Surrogate-model predictions

wurtzite gallium nitride in #186, Ba_Ga–S_N pair; estimated hybrid DFT (HSE06); binding energy (Fermi energy at the valence band edge, energy released on pairing) -0.06 eV
zinc-blende ZnSe, N_Se–Cu_i pair; surrogate hybrid DFT (HSE06); binding energy (Fermi energy at the valence band edge, energy released on pairing) 0.92 eV
bixbyite indium oxide, Be_In–N_O pair; ML-estimated hybrid DFT (HSE06); binding energy (Be_In⁻ + N_O³⁺ → (Be_In-N_O)²⁺, energy released on pairing) 2.83 eV
ordered Hf0.5Zr0.5O2 in #7, Li_Zr–Li_Zr pair, ordered alloy; ML-estimated hybrid DFT (HSE06); binding energy (Li_Zr⁻ + Li_Zr⁻ → (Li_Zr-Li_Zr)²⁻, energy released on pairing) 1.46 eV
β-silicon nitride, Va_Si–Na_i pair; estimated hybrid DFT (HSE06); binding energy (Fermi energy at the conduction band edge, energy released on pairing) 3.02 eV
disilicon dinitride oxide (Si2N2O) in #36, O_N–Cu_i pair; surrogate hybrid DFT (HSE06); binding energy (Fermi energy at the valence band edge, energy released on pairing) -1.76 eV
monoclinic HfO2 in P21/c, La on Hf's site next to interstitial vanadium (V, which isn't a vacancy); ML-hybrid DFT (HSE06); binding energy (La_Hf⁻ + vanadium_i⁰ → (La_Hf-vanadium_i)⁻, energy released on pairing) 0.36 eV
rutile tin dioxide in #136, Fe_Sn–Si_Sn pair; surrogate hybrid DFT (HSE06); binding energy (Fe_Sn⁺ + Si_Sn⁰ → (Fe_Sn-Si_Sn)⁺, energy released on pairing) 0.31 eV
zinc-blende gallium phosphide, Na_Ga–Ni_Ga pair; estimated hybrid DFT (HSE06); binding energy (Fermi energy at mid-gap, energy released on pairing) -0.48 eV
monoclinic zirconia, In_Zr–Sc_Zr pair; ML-predicted hybrid DFT (HSE06); binding energy (In_Zr⁰ + Sc_Zr⁰ → (In_Zr-Sc_Zr)⁰, energy released on pairing) 1.02 eV
zinc-blende gallium arsenide, Na_Ga–Va_Ga pair; surrogate hybrid DFT (HSE06); binding energy (Fermi energy at mid-gap, energy released on pairing) 0.18 eV
wurtzite zinc oxide in #186, P_Zn–S_O pair; estimated hybrid DFT (HSE06); binding energy (P_Zn⁺ + S_O⁰ → (P_Zn-S_O)⁺, energy released on pairing) 0.29 eV
wurtzite AlN in P63mc, Y on Al's site next to interstitial Cr; ML-hybrid DFT (HSE06); binding energy (neutral pair from neutral constituents, energy released on pairing) 0.49 eV
ZnTe in F-43m, N on Te's site next to Ti on Zn's site; ML-predicted hybrid DFT (HSE06); binding energy (Fermi energy at the valence band edge, energy released on pairing) 0.87 eV
cubic yttrium oxide in #206, B_Y–Ti_Y pair; estimated hybrid DFT (HSE06); binding energy (Fermi energy at the conduction band edge, energy released on pairing) 0.34 eV
cubic boron arsenide, La_B–Ni_i pair; ML-predicted hybrid DFT (HSE06); binding energy (La_B⁰ + Ni_i⁰ → (La_B-Ni_i)⁰, energy released on pairing) 0.17 eV
cubic scandium oxide, N_O–Ta_Sc pair; ML-predicted hybrid DFT (HSE06); binding energy (Fermi energy at the conduction band edge, energy released on pairing) 0.06 eV
theta-Al2O3 in C2/m, As on O's site next to interstitial H; ML-estimated hybrid DFT (HSE06); binding energy (As_O⁻ + H_i⁺ → (As_O-H_i)⁰, energy released on pairing) 1.75 eV
α-quartz germanium dioxide, Sb_Ge–Fe_i pair; ML-estimated hybrid DFT (HSE06); binding energy (Sb_Ge⁺ + Fe_i⁰ → (Sb_Ge-Fe_i)⁺, energy released on pairing) 0.36 eV
cuprite cuprous oxide, Na_Cu–Te_O pair; ML-estimated hybrid DFT (HSE06); binding energy (Na_Cu⁰ + Te_O⁰ → (Na_Cu-Te_O)⁰, energy released on pairing) 0.07 eV
rutile TiO2 in P42/mnm, Ga on Ti's site next to interstitial Fe; estimated hybrid DFT (HSE06); binding energy (Ga_Ti⁰ + Fe_i³⁺ → (Ga_Ti-Fe_i)³⁺, energy released on pairing) 0.52 eV
alpha-quartz silica, Va_Si–K_i pair; surrogate hybrid DFT (HSE06); binding energy (Va_Si⁻ + K_i⁺ → (Va_Si-K_i)⁰, energy released on pairing) 3.41 eV
4H-SiC in P63mc, Ge on C's site next to vanadium (V, which isn't a vacancy) on Si's site; ML-predicted hybrid DFT (HSE06); binding energy (Ge_C⁺ + vanadium_Si⁺ → (Ge_C-vanadium_Si)²⁺, energy released on pairing) 0.58 eV
beta-Ga2O3 in C2/m, interstitial Ga next to interstitial N; surrogate hybrid DFT (HSE06); binding energy (neutral pair from neutral constituents, energy released on pairing) 2.73 eV